Approximate values from a learned model for known or invented materials:

compound & space group & method & transverse contraction ratio \\
\hline
BaO₃Y & Cmcm & ML-r²SCAN & 0.309 \\
La2Co2O7 & Fd-3m & ML-r2SCAN+U & 0.312 \\
La2Gd14Pa2Tc7O49 & P212121 & ML-r²SCAN & 0.306 \\
CoGa₂OsPt₂Rh₂ & P4̄2m & ML-r²SCAN & 0.326 \\
CrGeMn₂N & P4/mmm & ML-r²SCAN & 0.254 \\
Cu₄GaMg & F4̄3m & ML-r²SCAN & 0.358 \\
CuTiSiO5 & P1 & ML-r²SCAN & 0.291 \\
Hf₂NbP & Cmcm & ML-r²SCAN & 0.280 \\